Surrogate-model predictions

ZrRh3(111)/LaRh2(111) by ML-r²SCAN+rVV10 -> work per unit area to separate the interface into two free surfaces 3.69 J/m^2
Fe3O4(111)/Na(110) by ML-r²SCAN+rVV10 -> work per unit area to separate the interface into two free surfaces 1.76 J/m^2
ScPt(110)/AgAlTe2(101) by ML-r²SCAN+rVV10 (remark: this method failed a lab check: work of separation) -> work per unit area to separate the interface into two free surfaces 1.37 J/m^2
Ta(100)/DyNiSb(100) by ML-r²SCAN+rVV10 (remark: this method failed a lab check: work of separation) -> work per unit area to separate the interface into two free surfaces 3.14 J/m^2
LaRh(001)/MgTe(10-10) by ML-r²SCAN+rVV10 (remark: this method failed a lab check: work of separation) -> work per unit area to separate the interface into two free surfaces 1.2 J/m^2
P-6m2 WC(10-11) on Pnna BiNbO4(010) by ML-r²SCAN+rVV10 (remark: this method failed a lab check: work of separation) -> work per unit area to separate the interface into two free surfaces 1.23 J/m^2
Tl(0001)–rhombohedral perovskite-structured LaAlO3(10−10) interface by ML-r²SCAN+rVV10 (remark: this method failed a lab check: a work of adhesion's change between two substrates) -> reversible work per unit area to separate the interface into two free surfaces 0.52 J/m^2
Pm-3m Ti3InN(111) on Pm-3m NdB6(111) by ML-r²SCAN+rVV10 -> work per unit area to separate the interface into two free surfaces 3.57 J/m^2
LaAsTe(001)/CaZn2As2(10-11) by ML-r²SCAN+rVV10 -> work per unit area to separate the interface into two free surfaces 0.78 J/m^2
KErTe2(10-11)/monoclinic HfO2(10-1) by ML-r²SCAN+rVV10 -> work per unit area to separate the interface into two free surfaces 0.88 J/m^2
Rh(100)/CoSi(100) by ML-r²SCAN+rVV10 -> work per unit area to separate the interface into two free surfaces 4.55 J/m^2
Pnma SnSe(100) on R-3m KLaTe2(01-12) by ML-r²SCAN+rVV10 -> work per unit area to separate the interface into two free surfaces 0.27 J/m^2
ZnO(11-20)/CuCl(100) by ML-r²SCAN+rVV10 -> work per unit area to separate the interface into two free surfaces 1.06 J/m^2
I4/mcm Ta2B(001) on P63/mmc WS2(0001) by ML-r²SCAN+rVV10 (remark: this method failed a lab check: work of separation) -> work per unit area to separate the interface into two free surfaces 1.36 J/m^2
Pnma Ru2Si(010) on Pm-3m AuZn(110) by ML-r²SCAN+rVV10 -> work per unit area to separate the interface into two free surfaces 3.4 J/m^2
Pm-3m LiTl(100) on P4/mmm CuAu(110) by ML-r²SCAN+rVV10 -> work per unit area to separate the interface into two free surfaces 1.98 J/m^2